ML estimates for materials that may not exist (not first-principles results):

Calculations on H(i) in Cs2Ni3S4 (space group P63/mmc, hexagonal) (at the defect's most favorable μ limit) with ML-r2SCAN+rVV10 with HSE06 band edges (remark: further charges may be stable) yield a formation energy with Fermi level at valence band top (charge -1) of 3.56 eV. Calculations on O(i) in Sr10LaPW6O32 (space group I41/amd, tetragonal) (at the defect's most favorable μ limit) with ML-r2SCAN with HSE06 band edges (remark: further charges may be stable) yield a formation energy with Fermi level at valence band top (charge -1) of 4.63 eV. Calculations on Cl(S) in P-phase Cu2MoS4 (at the defect's most favorable μ limit) with ML-r2SCAN+rVV10 with HSE06 band edges (remark: further charges may be stable) yield a formation energy with Fermi level at valence band top (charge -1) of 3.44 eV. Calculations on La(Y) in Y2O3 (space group C2/m, monoclinic) (at the defect's most favorable μ limit) with ML-r2SCAN with HSE06 band edges (remark: further charges may be stable) yield a formation energy with Fermi level at valence band top (charge -1) of 6.73 eV. Calculations on interstitial H in Ba2CoN2 (space group C2/m) (in the growth that favours it most) with ML-r2SCAN with HSE06 band edges (remark: further charges may be stable) yield a formation energy with Fermi level at valence band top (charge -1) of 2.02 eV. With ML-r2SCAN with HSE06 band edges, we obtain for N(O) in Li2PdO2 (space group Immm, orthorhombic) (at the defect's most favorable μ limit) (remark: further charges may be stable) a formation energy with Fermi level at valence band top (charge -1) of 5.05 eV. With ML-r2SCAN with HSE06 band edges, we obtain for F(Se) in CuMg2AlSe4 (space group I-42m, tetragonal) (at the defect's most favorable μ limit) (remark: further charges may be stable) a formation energy with Fermi level at valence band top (charge -1) of 4.69 eV. Calculations on Mg(In) in Ag2InAlSe4 (space group I-4, tetragonal) (at the defect's most favorable μ limit) with ML-r2SCAN+rVV10 with HSE06 band edges (remark: further charges may be stable) yield a formation energy with Fermi level at valence band top (charge -1) of 1.12 eV. With ML-r2SCAN with HSE06 band edges, we obtain for H(i) in Sr3WO6 (space group R-3, rhombohedral) (at the defect's most favorable μ limit) (remark: further charges may be stable) a formation energy with Fermi level at valence band top (charge -1) of 5.45 eV. With ML-r2SCAN with HSE06 band edges, we obtain for Yb on Ca's site in Ca7Ge2NbN9 (space group P21/m) (in the growth that favours it most) (remark: further charges may be stable) a formation energy with Fermi level at valence band top (charge -1) of 3.75 eV. With ML-r2SCAN with HSE06 band edges, we obtain for H(i) in Y7V8AsO32 (space group I-4, tetragonal) (at the defect's most favorable μ limit) (remark: further charges may be stable) a formation energy with Fermi level at valence band top (charge -1) of 4.79 eV. With ML-r2SCAN+rVV10 with HSE06 band edges, we obtain for V on Y's site in Y4AgSe2S (space group P2/m) (in the growth that favours it most) (remark: further charges may be stable) a formation energy with Fermi level at valence band top (charge -1) of 2.71 eV. Calculations on W(Ta) in Ta2O5 (space group C2/c, monoclinic) (at the defect's most favorable μ limit) with ML-r2SCAN with HSE06 band edges (remark: further charges may be stable) yield a formation energy with Fermi level at valence band top (charge -1) of 4.96 eV. Calculations on Cr(Sn) in Mg2Sn2AsN3 (space group C2, monoclinic) (at the defect's most favorable μ limit) with ML-r2SCAN with HSE06 band edges (remark: further charges may be stable) yield a formation energy with Fermi level at valence band top (charge -1) of 3.62 eV. Calculations on V(Nb) in M-NdNbO4 (at the defect's most favorable μ limit) with ML-r2SCAN with HSE06 band edges (remark: further charges may be stable) yield a formation energy with Fermi level at valence band top (charge -1) of 6.71 eV. With ML-r2SCAN+rVV10 with HSE06 band edges, we obtain for Cs on Se's site in ScPSe3S (space group P-1) (in the growth that favours it most) (remark: further charges may be stable) a formation energy with Fermi level at valence band top (charge -1) of 3.65 eV. Calculations on N(Sn) in Ag2SnO2S (space group Cmc21, orthorhombic) (at the defect's most favorable μ limit) with ML-r2SCAN+rVV10 with HSE06 band edges (remark: further charges may be stable) yield a formation energy with Fermi level at valence band top (charge -1) of 4.81 eV. With ML-r2SCAN with HSE06 band edges, we obtain for Nb(W) in Sr2MgWO6 (space group P21/c, monoclinic) (at the defect's most favorable μ limit) (remark: further charges may be stable) a formation energy with Fermi level at valence band top (charge -1) of 2.70 eV. With ML-r2SCAN+rVV10 with HSE06 band edges, we obtain for S(P) in Sr3P4 (space group Fdd2, orthorhombic) (at the defect's most favorable μ limit) (remark: further charges may be stable) a formation energy with Fermi level at valence band top (charge -1) of 2.13 eV. Calculations on V(Se) in Cs2TeSe3 (space group P21/c, monoclinic) (at the defect's most favorable μ limit) with ML-r2SCAN+rVV10 with HSE06 band edges (remark: further charges may be stable) yield a formation energy with Fermi level at valence band top (charge -1) of 2.88 eV. Calculations on Li(Be) in BeTe (space group P63mc, hexagonal) (at the defect's most favorable μ limit) with ML-r2SCAN with HSE06 band edges (remark: further charges may be stable) yield a formation energy with Fermi level at valence band top (charge -1) of 1.21 eV. With ML-r2SCAN with HSE06 band edges, we obtain for C(Sb) in Al8SbAs7 (space group F-43m, cubic) (at the defect's most favorable μ limit) (remark: further charges may be stable) a formation energy with Fermi level at valence band top (charge -1) of 1.53 eV. Calculations on Zn(Se) in Na2Mg2ZnSe4S4 (space group Cm, monoclinic) (at the defect's most favorable μ limit) with ML-r2SCAN+rVV10 with HSE06 band edges (remark: further charges may be stable) yield a formation energy with Fermi level at valence band top (charge -1) of 3.73 eV. Calculations on F(S) in BaCu2GeS4 (space group P3121, trigonal) (at the defect's most favorable μ limit) with ML-r2SCAN with HSE06 band edges (remark: further charges may be stable) yield a formation energy with Fermi level at valence band top (charge -1) of 3.07 eV.